Estimated by a model fitted to DFT

Si-I, nearest-neighbor pair of platinum in place of one silicon atom and a palladium atom occupying a silicon site / ML-HSE06 (remark: shallow levels aren't counted) / (0/-1) level measured from the valence band maximum: 0.83 eV
zinc-blende GaSb, S substituting for Sb in the first coordination shell of Re on the Ga sublattice / surrogate HSE06 (remark: shallow levels aren't counted) / thermodynamic charge transition level (0/-1) from the valence band: 0.73 eV
HfZrO4 [Pc], Sr on Zr's site next to interstitial H, an ordered alloy / estimated HSE06 / binding energy with pair and constituents neutral: 4.23 eV
wurtzite GaN, nearest-neighbour pair of substitutional C on the Ga site and W at a site normally held by Ga / surrogate HSE06 / binding energy for E_F pinned at mid-gap: 0.16 eV
HfO2 [P21/c], Al_int in the +1 charge state, monoclinic / ML-estimated r2SCAN / migration barrier: 2.67 eV
InGaZnO4 [P2/m], nearest-neighbor pair of substitutional scandium on the gallium sublattice and substitutional fluorine on the oxygen sublattice, an ordered alloy / estimated HSE06 / fixed-charge binding energy (q = +1): 0.14 eV
anatase TiO2 [I41/amd], Mn occupying one Ti site next to Na occupying one Ti site / ML-predicted HSE06 / pair binding energy (Mn_Ti(+1) + Na_Ti(0) → Mn_Ti–Na_Ti(+1)): 0.38 eV
orthorhombic Si2N2O, complex of C in place of one N atom and W substituting for Si / ML-estimated HSE06 / neutral binding energy: 1.98 eV
cuprite Cu2O, Cd_Cu-Mg_Cu pair / ML-estimated HSE06 / neutral complex dissociation energy: 0.68 eV
wurtzite AlN [P63mc], nearest-neighbour pair of the P_Al substitutional defect and K at an interstitial site / ML-predicted HSE06 / binding energy (positive if they attract) (between neutral defects): 2.06 eV
4H-SiC, Fe on C's site next to interstitial F / ML-predicted HSE06 / binding energy of the neutral pair: 2.88 eV
θ-Al2O3, As on the O site paired with a O vacancy in charge state +1 / surrogate r2SCAN / migration barrier: 2.68 eV